Estimates, from a fitted model

# ML-estimated C44 [GPa]
MnGaPd2 82
La1.47Sr0.53CuO4 66
K10Pr3NiCl21 8.0
MoZr 39.4
Os0.9Ru0.1O2 117
Rh0.6468Mn0.3332Ni0.01Ca0.01CO3 39.3
Nb0.7Mo0.3 38.9
I5AuP2 8.3
BaGeSi3O9 56
CrO [#225] 77
Rb2TeF6 9.6
Cd2Si 33.2
YbO6 13.2
Fe0.73Co0.27 [#225] 121
V0.92Ge0.08O1.01 [Fm-3m] 100
ZnOs2 [#92] 116